RbK3S2 (space group C2/m, #12) by ML-r2SCAN with spin–orbit coupling → conduction spin splitting coefficient α 0.0000 eV Å
RbSrF3 (rubidium strontium fluoride) (space group Pm-3m, #221) by ML-r2SCAN with spin–orbit coupling → conduction spin splitting coefficient α 0.0000 eV Å
TlAgTiTe3 (space group P21/m, #11) by ML-r2SCAN with spin–orbit coupling → conduction spin splitting coefficient α 0.0000 eV Å
TlY2IO8 (space group Cc) by ML-r2SCAN with spin–orbit coupling → conduction spin splitting coefficient α 0.0629 eV Å
O2AlGeAs (space group P21/m, #11) by ML-r2SCAN with spin–orbit coupling → conduction spin splitting coefficient α 0.0000 eV Å
Ba2GeO4 (barium orthogermanate) (space group I4/mmm, #139) by ML-r2SCAN with spin–orbit coupling → conduction spin splitting coefficient α 0.0000 eV Å
Ba6Bi3P (space group P21/c, #14) by ML-r2SCAN with spin–orbit coupling → conduction spin splitting coefficient α 0.0000 eV Å
Sr15Mo2As8W3N12 (space group R3, #146) by ML-r2SCAN with spin–orbit coupling → conduction spin splitting coefficient α 0.0848 eV Å
K12Ca6Th9As12P8 (space group Immm, #71) by ML-r2SCAN with spin–orbit coupling → conduction spin splitting coefficient α 0.0000 eV Å
NaBiSeCl2 (space group Cmcm, #63) by ML-r2SCAN with spin–orbit coupling → conduction spin splitting coefficient α 0.0000 eV Å
La2SO6 (space group P21/c, #14) by ML-r2SCAN with spin–orbit coupling → conduction spin splitting coefficient α 0.0000 eV Å
alpha-hafnium molybdate by ML-r2SCAN with spin–orbit coupling → conduction spin splitting coefficient α 0.0000 eV Å
NiAg2MgV2O8 (space group P-3, #147) by ML-r2SCAN with spin–orbit coupling → conduction spin splitting coefficient α 0.0000 eV Å
C2H6CsNO4S2 (space group P21/c, #14) by ML-r2SCAN with spin–orbit coupling → conduction spin splitting coefficient α 0.0000 eV Å
CuAgBiSbF8 (space group P-3m1, #164) by ML-r2SCAN with spin–orbit coupling → conduction spin splitting coefficient α 0.0000 eV Å
LuPd2F11 (space group I4/mcm, #140) by ML-r2SCAN with spin–orbit coupling → conduction spin splitting coefficient α 0.0000 eV Å
C9H11NO3W (space group P21/m, #11) by ML-r2SCAN with spin–orbit coupling → conduction spin splitting coefficient α 0.0000 eV Å
BiSnF7 (space group P21/c, #14) by ML-r2SCAN with spin–orbit coupling → conduction spin splitting coefficient α 0.0000 eV Å
LiVTeO6 (space group P-31c, #163) by ML-r2SCAN with spin–orbit coupling → conduction spin splitting coefficient α 0.0000 eV Å
SrAgNbO4 (space group P21/m) by ML-r2SCAN with spin–orbit coupling → conduction spin splitting coefficient α 0.0000 eV Å
K2RbCr6Bi3O24 (space group P21, #4) by ML-r2SCAN with spin–orbit coupling → conduction spin splitting coefficient α 0.1820 eV Å
SrAg2GeS4 (space group Pmn21, #31) by ML-r2SCAN with spin–orbit coupling → conduction spin splitting coefficient α 0.0534 eV Å
InBr3 (space group R-3) by ML-r2SCAN with spin–orbit coupling → conduction spin splitting coefficient α 0.0000 eV Å
Si3H5Cl5O (space group P21/c, #14) by ML-r2SCAN with spin–orbit coupling → conduction spin splitting coefficient α 0.0000 eV Å